Approximate values from a learned model for real and hypothetical materials (not first-principles results).

Formula, Symmetry, Theory, Unscreened Drude plasma frequency ħω_p [eV]
TaCr2Ir3 intermetallic, Cmmm, ML-r2SCAN, 3.9